# Output of a DFT surrogate for materials that may not exist

ML-r2SCAN+rVV10 run on Sn(100)/WSi₂(110) interface (remark: this method failed a lab check) finished: work of separation = 1.83 J/m^2